ML-DFT (r2SCAN) predicts that V4Mg3CdO12 (Im-3) has a shear modulus of 118 GPa. ML-r2SCAN+rVV10 predicts that amorphous hafnium lanthanum silicon barium oxide (La/(Hf+La+Si+Ba) = 0.3, Si/(Hf+La+Si+Ba) = 0.05, Ba/(Hf+La+Si+Ba) = 0.05) (remark: a learned potential made the glass) has a density of 7.78 g/cm³. ML-DFT (r2SCAN) predicts that GdV3O9·3H2O (P-6) has a bulk modulus of 49.6 GPa. ML-DFT (r2SCAN) predicts that Ca8PdLi2 (C2/m) has a formation energy of -0.10 eV per atom. ML-HSE06 + SOC gives the Al0.0625Ga0.9375As0.4375Sb0.5625–In0.125Al0.75Ga0.125As0.4375Sb0.5625 heterointerface, coherently strained to (001)-oriented GaSb (remark: this method failed a lab check) an electron barrier from the first layer into the second of 0.63 eV. ML-DFT (r2SCAN) predicts that chromium diphosphide (P63/mmc) has a mean lattice thermal conductivity with one isotope of each element at 300 K by the Boltzmann equation in r2SCAN of 79 W/(m K). ML-DFT (r2SCAN) predicts that the (110) face of Ca3Si5 (Fdd2) has a surface energy of 0.81 J/m². ML-HSE06 + SOC gives the In0.6875Al0.125Ga0.1875As–Al0.125Ga0.875As0.3125Sb0.6875 heterointerface, coherently strained to (001)-oriented InAs (remark: this method failed a lab check) an electron barrier from the first layer into the second of 0.51 eV. ML-DFT (r2SCAN) gives the (010) surface of Ir2Ni2Cu (Cmmm) an adsorption energy of OH by r2SCAN of -0.29 eV. ML-HSE06 + SOC gives Mg0.125Zn0.875O/Al0.5625Ga0.4375N on Al0.1875Ga0.8125N(0001) (remark: this method failed a lab check) an electron barrier from the first layer into the second of 0.89 eV. ML-r2SCAN+rVV10 with HSE06 band edges predicts that a substitutional tin impurity at the indium site (Sn_{In}) in ordered In0.5Ga0.5As (I-42d) (remark: further charges may be stable) has a transition level above valence band (+1/0) of 0.83 eV. ML-DFT (r2SCAN) predicts that V4AuSiC2 (P-6m2) has a plasma frequency of 3.35 eV.